Surrogate-model predictions

tetragonal Cu2ZnGeSe4(101) with a cubic Ti2C(110) overlayer; ML-estimated r²SCAN+rVV10 (remark: this method failed a lab check: work of separation); work of separation: 3.57 J m-2
rhombohedral Bi2Te3(0001) with a hexagonal Ti(10-11) overlayer; ML-estimated r²SCAN+rVV10 (remark: this method failed a lab check: work of separation); work of separation: 2.29 J m-2